Note: every value here is a machine-learned estimate of the named method's result; none was calculated or measured. Some random noise has been added.

Turning to delafossite-structured PtCoO2(01-12) coated with TiAl(101), with hydrogen at a dose of 1.4e15 cm^-2 at the boundary (remark: this method has passed no lab check, and failed one on pairs that react), the surrogate r2SCAN+rVV10 relaxed interfacial work of separation amounts to 1.7 J/m².
Going by surrogate r2SCAN meta-GGA, the interfacial work of separation (both surfaces relaxed, impurity retained by the one that binds it more strongly) for the interface between Au(001) and HfO2(-111) (baddeleyite type) containing an amount of hydrogen equivalent to 0.80 ML (remark: not checked against measurements) should be 0.3 J/m².
Surrogate r2SCAN+rVV10 relaxed work of adhesion for Na(110) bonded to ZrO2(111) (baddeleyite type) with titanium at a dose of 1.3e15 cm^-2 in between (remark: this method failed a lab check: a work of adhesion's change between two substrates): 1.1 J/m².
Entry for the W(110)/B-type pentoxide-structured Nb2O5(110) stack with an amount of oxygen equivalent to 0.15 ML between the layers (remark: not checked against measurements): surrogate r2SCAN meta-GGA relaxed work of separation (impurity left on the energetically preferred surface) = 1.33 J/m².
If you need the interfacial work of separation (both surfaces relaxed, impurity retained by the one that binds it more strongly) for an interface holding 8.6e14 atoms/cm² of aluminum between Hf(0001) and anti-CdI2-structured Ta2C(01-11) (remark: not checked against measurements), surrogate r2SCAN meta-GGA gives about 3.5 J/m².
